Surrogate-model predictions

## HfO2 (space group P21/c), Cr migration by the interstitial mechanism, monoclinic, charge +1
ML-HSE06 results
migration barrier: 2.94 eV

## 4H-SiC (space group P6_3mc, No. 186), Hf_i diffusion, q = +2
ML-predicted HSE06 results
migration barrier: 2.25 eV

## wurtzite GaN (space group P6_3mc, No. 186), (Sb_Ga + Si_Ga) complex
estimated HSE06 results
remark: shallow levels aren't counted
(+3/+2) defect level above the top of the valence band: 2.88 eV